crystal & functional & remark & valence band lineup (β-In₀.₅Ga₁.₅O₃ measured from β-Ga₂O₃) [eV] \\
\hline
β-In₀.₅Ga₁.₅O₃/β-Ga₂O₃ heterojunction (substrate: β-Ga₂O₃(001)) & an ML model of a dielectric-dependent hybrid with spin–orbit coupling & this method failed a lab check & 0.1 \\